Machine-learning estimates, not calculations

I4/mmm Ca$_4$As$_2$O(001)/F$\bar{4}$3m AlP(110) interface; surrogate r²SCAN+rVV10; work of separation per unit area 0.73 J/m²
R$\bar{3}$c IrF$_3$(10$\bar{1}$1)/P4$_2$/mmc PtS(101) interface; surrogate r²SCAN+rVV10; work of separation per unit area 0.94 J/m²
R$\bar{3}$c TeO$_3$(01$\bar{1}$2)/Pcca BiGaO$_3$(100) interface; surrogate r²SCAN+rVV10; work of separation per unit area 2.33 J/m²
I41/a ZrGeO4(112) on I-42d ZnSnSb2(101); surrogate r²SCAN+rVV10; work of separation per unit area 0.96 J/m²